# Surrogate-model predictions (not calculations)

Compound; Space group; Method; Sunlight absorbed by an opaque piece [%]
WV4Pt; P2/m; ML-r²SCAN; 34.3
NiRe2Al3; P4/mmm; ML-r²SCAN; 39.4
Mg2Ir2Sn; P4/nmm; ML-r²SCAN; 43.6
Au3Y2Ga2; Immm; ML-r²SCAN; 40.5
Ca3Au2Zn4; C2/m; ML-r²SCAN; 27.3
Ti4C3; C2/m; ML-r²SCAN; 50.7
Ru3Ni3Nb2; Pmmm; ML-r²SCAN; 33.4
Cu4BaSb2; R-3m; ML-r²SCAN; 54.3